Estimates for ideal, clean interfaces

surrogate r2SCAN+rVV10 gives Fm-3m PtIn2(111) on Fm-3m Ag(111) a work of separation (WoS) of 1.62 J/m2. surrogate r2SCAN+rVV10 gives tetragonal Ta₄N₅(001) on tetragonal AgTaF₆(001) (remark: this method failed a lab check: work of separation) a work of separation (WoS) of 1.4 J/m2. surrogate r2SCAN+rVV10 predicts that tetragonal CuBSe₂(110) on rhombohedral CuGaO₂(01-12) has a work of separation (WoS) of 0.46 J/m2. surrogate r2SCAN+rVV10 gives tetragonal TiAl(001) on tetragonal SnO₂(110) (remark: this method failed a lab check: work of separation) a work of separation (WoS) of 4.03 J/m2. surrogate r2SCAN+rVV10 gives trigonal Ti₃O(10-10) on α-V₃S(101) a work of separation (WoS) of 3.87 J/m2. surrogate r2SCAN+rVV10 gives orthorhombic Zr₃AlN(021) on rhombohedral Sr₂NI(10-14) (remark: this method failed a lab check: work of separation) a work of separation (WoS) of 1.14 J/m2. surrogate r2SCAN+rVV10 predicts that Im-3m W(110) on Pm-3n Mo3Ge(110) has a work of separation (WoS) of 5.28 J/m2. surrogate r2SCAN+rVV10 predicts that cubic Laves phase YPt₂(100) on TiSi₂(010) (Cmcm) has a work of separation (WoS) of 3.32 J/m2. surrogate r2SCAN+rVV10 gives P6222 TaGe2(10-11) on P6422 TaSi2(0001) a work of separation (WoS) of 3.1 J/m2. surrogate r2SCAN+rVV10 predicts that Al(111) on PbWO4(001) (scheelite structure) (remark: this method failed a lab check: a work of adhesion's change between two substrates) has an interfacial cleavage energy of 0.95 J/m2. surrogate r2SCAN+rVV10 predicts that hexagonal TaSi₂(0001) on rhombohedral RbTbSe₂(0001) (remark: this method failed a lab check: work of separation) has a work of separation (WoS) of 0.38 J/m2. surrogate r2SCAN+rVV10 predicts that rock-salt NiO(100) on orthorhombic Rh₂S₃(010) has a work of separation (WoS) of 1.02 J/m2. surrogate r2SCAN+rVV10 gives NaCl-type LaBi(100) on cubic HfN(100) a work of separation (WoS) of 1.36 J/m2. surrogate r2SCAN+rVV10 predicts that a Mg(0001) coating on Fe2P-structured Pd₂Si(11−21) (remark: this method has passed no lab check, and failed one on pairs that react) has an interfacial cleavage energy of 2.28 J/m2. surrogate r2SCAN+rVV10 predicts that WC-type MoP(10-11) on fcc Co(111) has a work of separation (WoS) of 4.04 J/m2. surrogate r2SCAN+rVV10 predicts that hcp Er(0001) on monoclinic Ni₃Sn₄(100) has a work of separation (WoS) of 3.35 J/m2. surrogate r2SCAN+rVV10 predicts that monoclinic Ag₂SiS₃(10-1) on fluorite ThO₂(111) has a work of separation (WoS) of 0.48 J/m2. surrogate r2SCAN+rVV10 predicts that cubic ScSe(100) on fcc Au(111) has a work of separation (WoS) of 1.85 J/m2. surrogate r2SCAN+rVV10 gives pyrochlore Bi₂Ru₂O₇(111) on trigonal HfSe₂(0001) (remark: this method failed a lab check: work of separation) a work of separation (WoS) of 0.73 J/m2. surrogate r2SCAN+rVV10 gives a Nb(110) coating on C40-structured NbSi₂(11−21) (remark: this method has passed no lab check, and failed one on pairs that react) an interfacial cleavage energy of 4.19 J/m2. surrogate r2SCAN+rVV10 predicts that R-3m La2GeI2(0001) on R-3c Ga2O3(10-11) has a work of separation (WoS) of 0.33 J/m2. surrogate r2SCAN+rVV10 gives hexagonal Hf₅Ge₃(10-11) on orthorhombic GeSe(100) (remark: this method failed a lab check: work of separation) a work of separation (WoS) of 2.16 J/m2. surrogate r2SCAN+rVV10 predicts that orthorhombic Pt₃Ge₂(101) on X₁-La₂SiO₅(100) (remark: this method failed a lab check: work of separation) has a work of separation (WoS) of 1.06 J/m2. surrogate r2SCAN+rVV10 gives cubic Yb(100) on tetragonal NdOBr(001) (remark: this method failed a lab check: work of separation) a work of separation (WoS) of 0.56 J/m2.